ML estimates for known or invented materials:

compound & method & remark & ideal work of separation [J/m²] \\
\hline
AlInAs2 (100) [zincblende (110)]/CaTe (100) interface & ML-r²SCAN+rVV10 & this method failed a lab check & 0.39 \\